Estimates, from a fitted model

# ML-estimated band gap [eV]; ML-estimated melting point T_m [kelvin]; ML-estimated maximum zone-centre phonon frequency [cm⁻¹]; ML-estimated heat of formation [eV/atom]; ML-estimated Debye characteristic temperature [K]
Sr2SmNbO6 [P21/c]: 3.8 2570 760 -3.37 430
Rb₃Sn₃Sb₅Te₃S₁₅: 1.8 834 340 -0.56 180
Sc₄Ti₃O₁₂ [P1̄, triclinic]: 3.8 2071 770 -3.61 640
AgGaS0.7Se1.3: 2.1 1112 340 -0.55 220
LiS₂Rh: 1.1 1405 370 -0.92 370
Cs₂Ca₃IBr₇: 5.8 971 210 -2.25 140
Pd₀.₀₁₉₂Cu₁.₉₀₀₈O₀.₉F₀.₁₈: 2.4 1337 640 -0.68 190
Nd₃WO₇: 2.5 2221 790 -3.31 390
CsLaSiS₄ [P2₁2₁2₁, orthorhombic]: 4.0 1375 560 -1.74 210
CuBiSb2Se6: 0.70 838 230 -0.25 170
Cs₇CdHgI₆Br₅: 3.6 748 170 -1.57 94
MgTe₃As₀.₀₅P₀.₉₅: 1.5 940 440 -0.41 170
CsK₀.₀₅Ag₀.₉₅Cl₂ [Cmcm, orthorhombic]: 4.1 683 220 -1.50 140
LiMnAs₀.₈P₀.₂: 1.0 1334 380 -0.63 330
Rb₃Bi₂Cl₉: 3.0 848 280 -1.58 160
CsSmCl₄: 6.3 1003 250 -2.60 160